Estimates, from a fitted model

Meanwhile, the ML-estimated formation enthalpy per atom of Bi2Se2.69Te0.31 is -0.28 eV/atom.